Approximate values from a learned model:

When a Si0.875Sn0.125/Al0.625Ga0.375As0.3125Sb0.6875 heterostructure grown on InP(001) is calculated with ML-HSE06 + SOC (remark: this method failed a lab check), the VBO (first layer − the second layer) is -0.12 eV. When a GaAs/Al0.0625Ga0.9375As0.4375Sb0.5625 heterostructure grown on InP(001) is calculated with ML-HSE06 + SOC (remark: this method failed a lab check), the VBO (first layer − the second layer) is -0.25 eV. We ran ML-HSE06 + SOC on In0.0625Al0.9375P/In0.125Al0.1875Ga0.6875As on In0.25Al0.75P(001) (remark: this method failed a lab check) and found that its VBO (first layer − the second layer) is -1.01 eV. When an In0.3125Ga0.6875As0.75Sb0.25/In0.625Ga0.375As0.5P0.5 heterostructure grown on InP(001) is calculated with ML-HSE06 + SOC (remark: this method failed a lab check), the VBO (first layer − the second layer) is 0.43 eV. When Al0.125Ga0.875As0.5625Sb0.4375/InAs0.5625P0.4375 on InP(001) is calculated with ML-HSE06 + SOC (remark: this method failed a lab check), the VBO (first layer − the second layer) is 0.39 eV. When a Ge/Si0.40625Ge0.59375 heterostructure grown on ZnSe0.5Te0.5(110) is calculated with ML-HSE06 + SOC (remark: this method failed a lab check), the VBO (first layer − the second layer) is 0.22 eV. We ran ML-HSE06 + SOC on an In0.125Ga0.875As/In0.5Ga0.5P heterostructure grown on GaAs(001) (remark: this method failed a lab check) and found that its VBO (first layer − the second layer) is 0.53 eV. We ran ML-HSE06 + SOC on an In0.3125Ga0.6875As/GaAs0.4375Sb0.5625 heterostructure grown on In0.3125Ga0.6875As(001) (remark: this method failed a lab check) and found that its VBO (first layer − the second layer) is -0.53 eV. When a GaSb/In0.5Al0.5As heterostructure grown on Al0.8125Ga0.1875Sb(001) is calculated with ML-HSE06 + SOC (remark: this method failed a lab check), the VBO (first layer − the second layer) is 0.65 eV. When GaAs0.375Sb0.625/Si0.5625Ge0.4375 on MgS0.8125Te0.1875(110) is calculated with ML-HSE06 + SOC (remark: this method failed a lab check), the VBO (first layer − the second layer) is 0.33 eV. When a Hg0.3125Cd0.6875Se/Cd0.75Mg0.25S0.5Se0.5 heterostructure grown on InP(001) is calculated with ML-HSE06 + SOC (remark: this method failed a lab check), the VBO (first layer − the second layer) is 0.68 eV. When a GaAs/Si0.21875Ge0.78125 heterostructure grown on Ge(001) is calculated with ML-HSE06 + SOC (remark: this method failed a lab check), the VBO (first layer − the second layer) is -0.39 eV.